Estimated by a model fitted to DFT

Crystal  Theory  Remark  Work of separation [J/m²]
ScGe(010) [Cmcm]/BaTiO₃(110) [P4mm] junction  ML-estimated r2SCAN+rVV10  this method failed a lab check: work of separation  1.51
NiAl(110) on a ZnAl₂O₄(001) (spinel type) substrate  ML-estimated r2SCAN+rVV10  this method failed a lab check: a work of adhesion's change between two substrates  1.15
C2/m BaBiO3(010) on R-3m KHoS2(10-14)  ML-estimated r2SCAN+rVV10  -  0.99
Pm-3m RuAl(111) on P-6m2 WN(0001)  ML-estimated r2SCAN+rVV10  -  5.91